# A fitted model's guesses for real and hypothetical materials (not first-principles results)

We ran ML-HSE06 hybrid DFT on orthorhombic Pb4Co6Zn2Mg3F30 [Pmm2] and found that its predicted band gap is 4.66 eV.
When monoclinic Al4CdAs4S [Cm] is calculated with ML-HSE06 hybrid DFT, the predicted band gap is 2.38 eV.
When monoclinic GeN2Cl2 [C2/m] is calculated with ML-HSE06 hybrid DFT, the predicted band gap is 4.14 eV.
When triclinic NiAsO3 [P1] is calculated with ML-HSE06 hybrid DFT, the predicted band gap is 4.09 eV.
When triclinic C14H26AuF6N10Zn2O4P [P-1] is calculated with ML-HSE06 hybrid DFT, the predicted band gap is 5.07 eV.
We ran ML-HSE06 hybrid DFT on rhombohedral ZrSc3K3S8 [R-3m] and found that its predicted band gap is 2.49 eV.
We ran ML-HSE06 hybrid DFT on hexagonal NaGeSb [P6_3mc] and found that its predicted band gap is 0.47 eV.
We ran ML-HSE06 hybrid DFT on Rb2HgCl2F2 [I4/mmm] and found that its predicted band gap is 3.75 eV.